Estimated by a model fitted to DFT

Task: estimate the surrogate r²SCAN+rVV10 result for Aem2 Bi2TeO5(100) covered by P63/mcm Zr5Al3C(10-10) (remark: this method failed a lab check: work of separation).
Answer: work of separation 1.7 J/m2

Q: What does surrogate r²SCAN+rVV10 give for Cmcm DyCl3(010) covered by P4/mmm FeNi(101) (remark: this method failed a lab check: work of separation)?
A: The work of separation is 0.9 J/m2.

Q: What does surrogate r²SCAN+rVV10 give for Fe(110) in contact with rhenium diboride-type ReB2(11−20) (remark: this method has passed no lab check, and failed one on pairs that react)?
A: The work of separation is 4.8 J/m2.

Task: estimate the surrogate r²SCAN+rVV10 result for Fm-3m YN(100) covered by P-6m2 TaN(11-20) (remark: this method failed a lab check: work of separation).
Answer: work of separation 2.1 J/m2

Task: estimate the surrogate r²SCAN+rVV10 result for F-43m YPtSb(100) covered by P63/mmc Hf(10-10) (remark: this method failed a lab check: work of separation).
Answer: work of separation 2.6 J/m2

Q: What does surrogate r²SCAN+rVV10 give for I4/mcm CoSn2(110) on C2/m Al2O3(100) (remark: this method failed a lab check: work of separation)?
A: The work of separation is 0.4 J/m2.

Task: estimate the surrogate r²SCAN+rVV10 result for Fm-3m NaI(100) covered by Fm-3m Pd(100) (remark: this method failed a lab check: work of separation).
Answer: work of separation 0.9 J/m2

Q: What does surrogate r²SCAN+rVV10 give for P63/mmc Hf(10-10) covered by Pnma Ni3B(001)?
A: The work of separation is 6 J/m2.

Task: estimate the surrogate r²SCAN+rVV10 result for Pm-3m BaSnO3(100) on F-43m InP(110).
Answer: work of separation 1.1 J/m2

Q: What does surrogate r²SCAN+rVV10 give for Fmmm Cs2P3(001) covered by Fm-3m HfN(100) (remark: this method failed a lab check: work of separation)?
A: The work of separation is 0.3 J/m2.

Q: What does surrogate r²SCAN+rVV10 give for Pnma SrZrO3(010) covered by I4/mcm Ba3TiS5(001)?
A: The work of separation is 1 J/m2.

Q: What does surrogate r²SCAN+rVV10 give for P63/mcm Sc5Ge3(0001) on P4/mmm K2PdCl4(100) (remark: this method failed a lab check: work of separation)?
A: The work of separation is 1.6 J/m2.